Estimated by a model fitted to DFT

{"formula": "hexagonal ZrB2(11-20) on top of zinc-blende BeTe(100)", "xc": "estimated r2SCAN+rVV10", "remark": "this method failed a lab check: work of separation", "ideal work of separation [J m⁻²]": 2.3}
{"formula": "film of Au(111) on Al-terminated Nb2AlC(0001)", "xc": "estimated r2SCAN+rVV10", "remark": "this method has passed no lab check, and failed one on pairs that react", "ideal work of separation [J m⁻²]": 3.36}
{"formula": "Pm-3n Nb3Sn(110) on Fm-3m Al(110)", "xc": "estimated r2SCAN+rVV10", "ideal work of separation [J m⁻²]": 4.34}
{"formula": "hexagonal AuSn(0001) on top of rhombohedral Ga2O3(0001)", "xc": "estimated r2SCAN+rVV10", "remark": "this method failed a lab check: work of separation", "ideal work of separation [J m⁻²]": 1.05}
{"formula": "cubic LaPt2(111) on top of hexagonal MoC(10-10)", "xc": "estimated r2SCAN+rVV10", "ideal work of separation [J m⁻²]": 3.49}
{"formula": "cubic CuI(100) on top of cubic InP(110)", "xc": "estimated r2SCAN+rVV10", "ideal work of separation [J m⁻²]": 0.48}
{"formula": "I-42m Cu2CdGeSe4(001) on Pnnm FeP2(101)", "xc": "estimated r2SCAN+rVV10", "ideal work of separation [J m⁻²]": 1.05}
{"formula": "C2/m Ni3Sn4(001) on P-3m1 Ti2O(01-11)", "xc": "estimated r2SCAN+rVV10", "ideal work of separation [J m⁻²]": 2.69}
{"formula": "film of Pd(111) on N-terminated tungsten carbide-structured TaN(0001)", "xc": "estimated r2SCAN+rVV10", "remark": "this method has passed no lab check, and failed one on pairs that react", "ideal work of separation [J m⁻²]": 2.51}
{"formula": "hexagonal LaCu2(0001) on top of WC-type MoP(10-11)", "xc": "estimated r2SCAN+rVV10", "ideal work of separation [J m⁻²]": 3.06}
{"formula": "CsCl-type TmTl(110) on top of corundum-type Mg4Nb2O9(0001)", "xc": "estimated r2SCAN+rVV10", "remark": "this method failed a lab check: work of separation", "ideal work of separation [J m⁻²]": 1.38}
{"formula": "trigonal Ta2C(01-11) on top of tetragonal Y2BiO2(001)", "xc": "estimated r2SCAN+rVV10", "ideal work of separation [J m⁻²]": 2.35}
{"formula": "I-4 ZnAl2Se4(100) on I-42d ZnSiAs2(100)", "xc": "estimated r2SCAN+rVV10", "ideal work of separation [J m⁻²]": 0.83}
{"formula": "fcc Pt(100) on top of delafossite PtCoO2(01-12)", "xc": "estimated r2SCAN+rVV10", "ideal work of separation [J m⁻²]": 2.58}
{"formula": "I4/mmm VNi3(112) on R-3m TlBiTe2(10-14)", "xc": "estimated r2SCAN+rVV10", "remark": "this method failed a lab check: work of separation", "ideal work of separation [J m⁻²]": 2.33}
{"formula": "bcc Cs(110) on top of hexagonal MgB2(10-11)", "xc": "estimated r2SCAN+rVV10", "ideal work of separation [J m⁻²]": 0.7}
{"formula": "hexagonal TaSi2(0001) on top of cubic SrF2(110)", "xc": "estimated r2SCAN+rVV10", "remark": "this method failed a lab check: work of separation", "ideal work of separation [J m⁻²]": 0.97}
{"formula": "β-Ta2N(0001) on top of hexagonal Ti(10-10)", "xc": "estimated r2SCAN+rVV10", "ideal work of separation [J m⁻²]": 5.06}
{"formula": "trigonal Sb2Te(0001) on top of monoclinic PbTi3O7(101)", "xc": "estimated r2SCAN+rVV10", "remark": "this method failed a lab check: work of separation", "ideal work of separation [J m⁻²]": 0.33}
{"formula": "trigonal SrMg2Sb2(0001) on top of tetragonal PbTiO3(100)", "xc": "estimated r2SCAN+rVV10", "ideal work of separation [J m⁻²]": 1.34}
{"formula": "film of Rh(111) on TiAl-terminated Ti3AlN(111)", "xc": "estimated r2SCAN+rVV10", "remark": "this method has passed no lab check, and failed one on pairs that react", "ideal work of separation [J m⁻²]": 5.98}
{"formula": "P41212 TeO2(100) on Fm-3m Na2S(111)", "xc": "estimated r2SCAN+rVV10", "ideal work of separation [J m⁻²]": 0.92}
{"formula": "Fm-3m VN(100) on F-43m YNiSb(100)", "xc": "estimated r2SCAN+rVV10", "remark": "this method failed a lab check: work of separation", "ideal work of separation [J m⁻²]": 1.82}
{"formula": "C-type Pr2O3(110) on top of cubic ZnS(110)", "xc": "estimated r2SCAN+rVV10", "ideal work of separation [J m⁻²]": 1.36}